| compound | symmetry | system | theory | remark | result |
|---|---|---|---|---|---|
| CdIn4P4Se | R3m | C on P's site, in the growth that favours it most | ML-r2SCAN+rVV10 with HSE06 band edges | further charges may be stable | formation energy with Fermi level in mid gap 2.27 eV |
| ordered Mg$_{0.2}$Zn$_{0.8}$S | P3m1 | H$_{i}$ defect | an ML model of the study of a defect (r2SCAN+rVV10, against HSE06's band edges) | further charges may be stable | defect's formation energy in mid-gap, under the growth that favours it 2.06 eV |
| Ga2SnTe | I-42d | interstitial Te, in the growth that favours it most | ML-r2SCAN+rVV10 with HSE06 band edges | further charges may be stable | formation energy with Fermi level in mid gap 2.77 eV |
| magnesium tetraborate (MgB$_4$O$_7$) | Pmn2$_1$ | C$_{O}$ defect, growth conditions most conducive to defect formation | ML-r2SCAN with HSE06 band edges | further charges may be stable | formation energy with Fermi level in mid gap 2.53 eV |
| LuBi$_3$O$_6$ | R-3 | Pb$_{Bi}$ defect | an ML model of the study of a defect (r2SCAN, against HSE06's band edges) | further charges may be stable | defect's formation energy in mid-gap, under the growth that favours it -0.13 eV |
| K$_5$Nd$_4$Si$_4$O$_{16}$F | I-4 | V$_{K}$ defect, growth conditions most conducive to defect formation | ML-r2SCAN with HSE06 band edges | further charges may be stable | formation energy with Fermi level in mid gap -0.31 eV |
| SrLuIO$_6$ | P-31c | Sr$_{i}$ defect, growth conditions most conducive to defect formation | ML-r2SCAN with HSE06 band edges | further charges may be stable | formation energy with Fermi level in mid gap 2.65 eV |
| dizinc stannate (Zn$_2$SnO$_4$) | P-3m1 | V$_{Zn}$ defect, growth conditions most conducive to defect formation | ML-r2SCAN with HSE06 band edges | further charges may be stable | formation energy with Fermi level in mid gap 3.38 eV |
| Rb$_4$ZrSe$_4$ | P4$_2$/nmc | Se$_{Zr}$ defect, growth conditions most conducive to defect formation | ML-r2SCAN with HSE06 band edges | further charges may be stable | formation energy with Fermi level in mid gap 1.24 eV |
| SnBi$_2$ | P4$_3$2$_1$2 | Ge$_{Bi}$ defect, growth conditions most conducive to defect formation | ML-r2SCAN with HSE06 band edges | further charges may be stable | formation energy with Fermi level in mid gap 0.43 eV |
| yttrium orthoniobate (YNbO$_4$) | P2/c | H$_{i}$ defect | an ML model of the study of a defect (r2SCAN, against HSE06's band edges) | further charges may be stable | defect's formation energy in mid-gap, under the growth that favours it 0.56 eV |
| In$_{14}$Mo$_5$O$_{36}$ | C2 | Na$_{i}$ defect | an ML model of the study of a defect (r2SCAN, against HSE06's band edges) | further charges may be stable | defect's formation energy in mid-gap, under the growth that favours it 0.44 eV |
| Sc$_3$AlSb$_4$ | P-43m | V$_{Al}$ defect, growth conditions most conducive to defect formation | ML-r2SCAN+rVV10 with HSE06 band edges | further charges may be stable | formation energy with Fermi level in mid gap 2.14 eV |
| Mg$_2$VN$_3$ | Cmc2$_1$ | Al$_{Mg}$ defect, growth conditions most conducive to defect formation | ML-r2SCAN with HSE06 band edges | further charges may be stable | formation energy with Fermi level in mid gap -0.18 eV |
| La$_4$O$_4$Te$_3$ | Amm2 | La$_{i}$ defect, growth conditions most conducive to defect formation | ML-r2SCAN with HSE06 band edges | further charges may be stable | formation energy with Fermi level in mid gap 4.76 eV |
| La$_4$N$_2$Se$_3$ | C2/c | Ir$_{La}$ defect, growth conditions most conducive to defect formation | ML-r2SCAN+rVV10 with HSE06 band edges | further charges may be stable | formation energy with Fermi level in mid gap 3.52 eV |
| MnAlO$_2$ | R-3m | Mn$_{i}$ defect, growth conditions most conducive to defect formation | ML-r2SCAN with HSE06 band edges | further charges may be stable | formation energy with Fermi level in mid gap 5.25 eV |
| GaAlF6 | R-3 | F vacancy, in the growth that favours it most | ML-r2SCAN with HSE06 band edges | further charges may be stable | formation energy with Fermi level in mid gap 0.36 eV |
| Na$_2$BeSnAs$_2$ | P3m1 | V$_{As}$ defect, growth conditions most conducive to defect formation | ML-r2SCAN with HSE06 band edges | further charges may be stable | formation energy with Fermi level in mid gap 1.80 eV |
| lithium orthogermanate (Li$_4$GeO$_4$) | Cmcm | F$_{O}$ defect, growth conditions most conducive to defect formation | ML-r2SCAN with HSE06 band edges | further charges may be stable | formation energy with Fermi level in mid gap 1.03 eV |
| SrMg$_2$N$_2$ | P-3m1 | Gd$_{Sr}$ defect, growth conditions most conducive to defect formation | ML-r2SCAN with HSE06 band edges | further charges may be stable | formation energy with Fermi level in mid gap 0.12 eV |
| NbIn$_2$Cu$_3$Se$_3$S$_4$ | P2$_1$2$_1$2$_1$ | Cl$_{Se}$ defect, growth conditions most conducive to defect formation | ML-r2SCAN with HSE06 band edges | further charges may be stable | formation energy with Fermi level in mid gap 0.80 eV |
| MgBe2WN4 | I-42m | Sr on Mg's site | an ML model of the study of a defect (r2SCAN, against HSE06's band edges) | further charges may be stable | defect's formation energy in mid-gap, under the growth that favours it 2.78 eV |
| copper cadmium tin sulphide (Cu$_2$CdSnS$_4$) | R3m | Cd$_{Cu}$ defect, growth conditions most conducive to defect formation | ML-r2SCAN with HSE06 band edges | further charges may be stable | formation energy with Fermi level in mid gap 0.17 eV |